Estimated by a model fitted to DFT

Crystal & Functional & W$_{sep}$ [J/m2] \\
\hline
tetragonal BaMoO$_{4}$(101) covered by rhombohedral MgCN$_{2}$(11$\bar{2}$0) & surrogate r2SCAN+rVV10 & 0.81 \\
cubic YMg(110) covered by cubic La(111) & surrogate r2SCAN+rVV10 & 1.72 \\